Formula	Space group	Case	Method	Remark	Result
CuBSe2	I-42d	Br-for-Se substitution (Br_Se)	ML-r²SCAN with HSE06 band edges	further charges may be stable	transition level above valence band (+1/0) 1.25 eV
SmScSe2S	R3m	-	ML-r²SCAN+rVV10	-	mean lattice thermal conductivity with one isotope of each element at 300 K by the Boltzmann equation in r2SCAN 3.4 W/(m K)
NaAl2In2AtF14	Cmcm	-	ML-DFT (r2SCAN)	-	hole mass 13.1 m_e
Li2CaSc5Cu2Bi3	Pmm2	-	ML-DFT (r2SCAN)	-	bulk modulus 59 GPa